Machine-learning estimates, not calculations

We ran surrogate r2SCAN+rVV10 on P6/mmm SrAg5(10-10) on I-42d ZnSiAs2(100) (remark: this method failed a lab check: work of separation) and found that its work of separation W_sep is 1.2 J m-2.